interface of Al₀.₂₅Ga₀.₇₅As₀.₄₃₇₅Sb₀.₅₆₂₅ with Ga₀.₃₁₂₅Al₀.₆₈₇₅As on a (001) In₀.₈₁₂₅Ga₀.₁₈₇₅P substrate
functional: ML-HSE06 + SOC
remark: this method failed a lab check
conduction band offset of Al₀.₆₈₇₅Ga₀.₃₁₂₅As with respect to Al₀.₂₅Ga₀.₇₅As₀.₄₃₇₅Sb₀.₅₆₂₅: -0.09 eV

interface of Al₀.₈₁₂₅In₀.₁₈₇₅As with InP₀.₅As₀.₅ on a (001) GaAs substrate
functional: ML-HSE06 + SOC
remark: this method failed a lab check
conduction band offset of InAs₀.₅P₀.₅ with respect to In₀.₁₈₇₅Al₀.₈₁₂₅As: -0.57 eV

interface of Al₀.₉₃₇₅Ga₀.₀₆₂₅P₀.₇₅Sb₀.₂₅ with Al₀.₇₅Ga₀.₂₅As₀.₈₁₂₅Sb₀.₁₈₇₅ on a (001) In₀.₁₂₅Ga₀.₈₇₅As substrate
functional: ML-HSE06 + SOC
remark: this method failed a lab check
conduction band offset of Al₀.₇₅Ga₀.₂₅As₀.₈₁₂₅Sb₀.₁₈₇₅ with respect to Al₀.₉₃₇₅Ga₀.₀₆₂₅P₀.₇₅Sb₀.₂₅: 0.40 eV

interface of Ga₀.₄₃₇₅In₀.₅₆₂₅As with Ga₀.₃₁₂₅Al₀.₆₈₇₅As on a (110) GaAs substrate
functional: ML-HSE06 + SOC
remark: this method failed a lab check
conduction band offset of Al₀.₆₈₇₅Ga₀.₃₁₂₅As with respect to In₀.₅₆₂₅Ga₀.₄₃₇₅As: 0.61 eV

interface of Al₀.₈₁₂₅Ga₀.₁₈₇₅As₀.₉₃₇₅Sb₀.₀₆₂₅ with InAs on a (001) GaAs substrate
functional: ML-HSE06 + SOC
remark: this method failed a lab check
conduction band offset of InAs with respect to Al₀.₈₁₂₅Ga₀.₁₈₇₅As₀.₉₃₇₅Sb₀.₀₆₂₅: -0.83 eV

Si0.9375Ge0.0625/Ge0.875Sn0.125 on Si(001)
functional: ML-HSE06 + SOC
remark: this method failed a lab check
conduction band offset of Ge₀.₈₇₅Sn₀.₁₂₅ with respect to Si₀.₉₃₇₅Ge₀.₀₆₂₅: 0.23 eV

interface of In₀.₅₆₂₅Al₀.₁₂₅Ga₀.₃₁₂₅P with Ga₀.₈₇₅Al₀.₁₂₅Sb on a (001) GaSb substrate
functional: ML-HSE06 + SOC
remark: this method failed a lab check
conduction band offset of Al₀.₁₂₅Ga₀.₈₇₅Sb with respect to In₀.₅₆₂₅Al₀.₁₂₅Ga₀.₃₁₂₅P: 0.47 eV

In0.1875Al0.8125As0.125Sb0.875/Al0.0625Ga0.9375Sb on In0.875Al0.125P(001)
functional: ML-HSE06 + SOC
remark: this method failed a lab check
conduction band offset of Al₀.₀₆₂₅Ga₀.₉₃₇₅Sb with respect to In₀.₁₈₇₅Al₀.₈₁₂₅As₀.₁₂₅Sb₀.₈₇₅: 0.07 eV

interface of Ga₀.₄₃₇₅Al₀.₅₆₂₅Sb with In₀.₉₃₇₅Al₀.₀₆₂₅P₀.₆₈₇₅Sb₀.₃₁₂₅ on a (001) InAs substrate
functional: ML-HSE06 + SOC
remark: this method failed a lab check
conduction band offset of In₀.₉₃₇₅Al₀.₀₆₂₅P₀.₆₈₇₅Sb₀.₃₁₂₅ with respect to Al₀.₅₆₂₅Ga₀.₄₃₇₅Sb: -0.86 eV

interface of CdS with In₀.₉₃₇₅Al₀.₀₆₂₅As₀.₈₁₂₅Sb₀.₁₈₇₅ on a (110) GaSb substrate
functional: ML-HSE06 + SOC
remark: this method failed a lab check
conduction band offset of In₀.₉₃₇₅Al₀.₀₆₂₅As₀.₈₁₂₅Sb₀.₁₈₇₅ with respect to CdS: -0.12 eV

AlP/Al0.5625Ga0.4375P on AlP(110)
functional: ML-HSE06 + SOC
remark: this method failed a lab check
conduction band offset of Al₀.₅₆₂₅Ga₀.₄₃₇₅P with respect to AlP: 0.27 eV

GaAs0.25P0.75/AlAs0.75P0.25 on GaAs(001)
functional: ML-HSE06 + SOC
remark: this method failed a lab check
conduction band offset of AlAs₀.₇₅P₀.₂₅ with respect to GaAs₀.₂₅P₀.₇₅: -0.17 eV